Neural-network predictions for known or invented materials (not first-principles results):

compound	symmetry	case	theory	surface energy σ [J/m2]
Mg42ZrNb2Ga3	P-6	(11-21) surface	ML-DFT-r2SCAN	0.83
(201) KPPd surface	P2₁3	-	ML-DFT-r2SCAN	0.64
(001) HN₄Sc₅ surface	I4/m	-	ML-r²SCAN+rVV10	1.45
(118) Al₄GeIr surface	I4₁/amd	-	ML-r²SCAN+rVV10	1.45
(0001) GeSi₂Te₃ surface	R3m	-	ML-DFT-r2SCAN	0.20
(112) MgNaO₄Y surface	Pnma	-	ML-DFT-r2SCAN	1.04
(201) Au₈GaK₄ surface	C2/m	-	ML-DFT-r2SCAN	0.47
(010) CdO₈Zn₇ surface	Cm	-	ML-r²SCAN+rVV10	1.23